These calculated values have been blurred a little, so none is exact

diamond-cubic elemental silicon, Va_Si-mediated Sb_Si diffusion, q = +1 | approximate r2SCAN meta-GGA | migration barrier (in all three dimensions): 0.93 eV
bulk 2H-tungsten(IV) selenide, Va_Se-mediated S_Se diffusion, q = 0 | approximate r2SCAN meta-GGA | migration barrier (within the (0 0 1) plane): 2.99 eV